Estimates from a network trained on simulations for materials that may not exist (not simulated directly)

ML-r2SCAN run on cerium zirconate [C2/m], (010) surface, from the bulk band edges finished: ionization potential = 3.1 eV
ML-r2SCAN run on Sr3Ho4O9 [I-42m], (102) surface, from the bulk band edges (remark: 4f levels left out) finished: ionization potential = 4.7 eV
ML-r2SCAN run on MgGeLa2O6 [R-3], (0001) surface, from the bulk band edges finished: ionization potential = 4.4 eV
ML-r2SCAN run on magnesium niobate [C2/m], (20-3) surface, from the bulk band edges finished: ionization potential = 8.2 eV
ML-r²SCAN+U run on Na2BaUF8 [P1], (010) surface, from the bulk band edges finished: ionization potential = 5.1 eV
ML-r²SCAN+rVV10 run on olivine-type Ca2SiSe4, (100) surface, from the bulk band edges finished: ionization potential = 6.3 eV
ML-r2SCAN run on Tl2Cu(SeO4)2·6H2O [P21/c], (11-3) surface, from the bulk band edges finished: ionization potential = 6.2 eV
ML-r²SCAN+rVV10 run on C6H8F2O4Zn2 [P2_1/c], (110) surface, from the bulk band edges finished: ionization potential = 7.5 eV
ML-r²SCAN+rVV10 run on Ir2Ba4O [I4/mmm], (103) surface, from the bulk band edges finished: ionization potential = 2.2 eV
ML-r2SCAN run on LiSiB6 [Cmce], (010) surface, from the bulk band edges finished: ionization potential = 5.7 eV
ML-r2SCAN run on AlNaS2 [R-3m], (01-12) surface, from the bulk band edges finished: ionization potential = 6.3 eV
ML-HSE06 run on Cu2GeO4 [Fd-3m], (311) surface, from the bulk band edges finished: ionization potential = 7.4 eV
ML-HSE06 run on VCuO3 [P-1], (110) surface, from the bulk band edges finished: ionization potential = 7.0 eV
ML-HSE06 run on YNb3 [Pnma], (001) surface, from the bulk band edges finished: ionization potential = 3.8 eV
ML-r²SCAN+U run on AgLi2AsO4 [I-42m], (101) surface, from the bulk band edges finished: ionization potential = 5.3 eV
ML-HSE06 run on Ag4Ge2Se3S3 [F-43m], (111) surface, from the bulk band edges finished: ionization potential = 6.0 eV
ML-r²SCAN+rVV10 run on AlIn2AsP2 [P2_1], (100) surface, from the bulk band edges finished: ionization potential = 5.5 eV
ML-r²SCAN+rVV10 run on NbS4 [C2/c], (11-1) surface, from the bulk band edges finished: ionization potential = 4.8 eV
ML-r2SCAN run on molybdenum trioxide [P-42_1m], (100) surface, from the bulk band edges finished: ionization potential = 8.1 eV
ML-HSE06 run on barium cuprate [Cmcm], (111) surface, from the bulk band edges finished: ionization potential = 4.9 eV
ML-r²SCAN+U run on SrMg2O3 [Immm], (103) surface, from the bulk band edges finished: ionization potential = 4.5 eV
ML-HSE06 run on ZnTi2O4F2 [C2], (22-1) surface, from the bulk band edges finished: ionization potential = 8.8 eV
ML-HSE06 run on CoMg2O2(AsO4) [Cmc21], (010) surface, from the bulk band edges finished: ionization potential = 8.4 eV
ML-HSE06 run on Zn3YP3 [P6_3/mmc], (0001) surface, from the bulk band edges finished: ionization potential = 4.6 eV
ML-r2SCAN run on TaSr3LiO6 [R-3c], (01-12) surface, from the bulk band edges finished: ionization potential = 3.4 eV
ML-HSE06 run on MgSiO3 [P21/c], (11-2) surface, from the bulk band edges finished: ionization potential = 8.8 eV
ML-HSE06 run on Ba2SrO3 [P-3m1], (10-12) surface, from the bulk band edges finished: ionization potential = 4.2 eV
ML-r²SCAN+U run on aluminum antimonate [I4_1md], (100) surface, from the bulk band edges finished: ionization potential = 8.3 eV
ML-HSE06 run on MnTiO3 [P4mm], (100) surface, from the bulk band edges finished: ionization potential = 5.5 eV
ML-HSE06 run on V2BiRb3O8 [P2_1/m], (100) surface, from the bulk band edges finished: ionization potential = 5.6 eV
ML-r²SCAN+U run on Sr2FeSe3O9 [P-1], (010) surface, from the bulk band edges finished: ionization potential = 5.0 eV
ML-r²SCAN+rVV10 run on GeAlPSe [R3m], (11-20) surface, from the bulk band edges finished: ionization potential = 5.2 eV